Machine-learning estimates, not calculations

| compound | symmetry | case | functional | remark | result |
|---|---|---|---|---|---|
| Si3N4 | P63/m | migration of interstitial Zn, β-phase, charge 0 | ML-predicted r2SCAN | - | energy barrier for diffusion (excluding formation) 0.14 eV |
| zinc-blende SiGe | F-43m | phosphorus in place of one germanium atom next to platinum in place of one germanium atom, an ordered alloy | ML-HSE06 | - | binding energy evaluated at the conduction band's bottom 0.65 eV |
| β-Ga2O3 | - | potassium on the gallium site next to a tantalum atom occupying a gallium site | surrogate HSE06 | - | complex binding energy for total charge +3 -0.1 eV |
| ZnS | - | diffusing Mo interstitials in charge state +3, zinc-blende | ML-predicted r2SCAN | - | migration barrier 1.36 eV |
| HfZrO4 | Pc | complex of Ta on the Zr site and Ti on the Zr site, an ordered alloy | ML-estimated HSE06 | shallow levels aren't counted | (0/-1) level measured from the valence band maximum 4.83 eV |
| wurtzite GaN | - | first-neighbour pair formed by Nb at a site normally held by Ga and substitutional Sb on the Ga site | estimated HSE06 | - | binding energy (positive if they attract) (Nb_Ga(+2) + Sb_Ga(+2) → Nb_Ga–Sb_Ga(+4)) -1.65 eV |
| sinoite (Si2N2O) | - | In_Si-V_Si complex | ML-estimated HSE06 | shallow levels aren't counted | ε(-4/-5) − E_V 5.09 eV |
| wurtzite AlN | P63mc | Mn_Al-Cr_i complex | surrogate HSE06 | - | binding energy of the pair in charge state +2 1.1 eV |
| corundum (Al2O3) | - | Li at an Al site beside Ga substituting for O | ML-estimated HSE06 | shallow levels aren't counted | transition level below conduction band (+4/+3) 6.69 eV |
| WS2 | P63/mmc | P atom at an interstitial site in the +1 charge state, bulk 2H | ML-predicted HSE06 | - | kinetic barrier to long-range diffusion 0.9 eV |
| monoclinic HfO2 | - | complex of Ta at a Hf site and a Cr_i interstitial | surrogate HSE06 | shallow levels aren't counted | E(0/-1) − E_VBM 4.82 eV |
| bixbyite Sc2O3 | - | K on Sc's site next to Zr on Sc's site | ML-estimated HSE06 | - | Fermi-level-dependent binding energy at mid-gap 0.63 eV |
| anatase (TiO2) | - | I on the O site paired with a H_i interstitial | surrogate HSE06 | shallow levels aren't counted | transition level for +4/+2 relative to the VBM 1.17 eV |
| zinc-blende InP | - | nearest-neighbour configuration of Zn occupying one In site and Li at an interstitial site | ML-predicted HSE06 | - | binding energy evaluated at the valence band's top 0.45 eV |
| zircon, ZrSiO4 | - | substitutional Be on the Si sublattice paired with a V_O vacancy | surrogate HSE06 | - | binding energy (attraction positive) for Be_Si(0) + v_O(+2) → Be_Si–v_O(+2) 2 eV |
| crystalline InGaZnO4, with Ga and Zn ordered in rows | - | Sb on Zn's site next to interstitial H | estimated HSE06 | - | binding energy for E_F pinned at mid-gap -0.98 eV |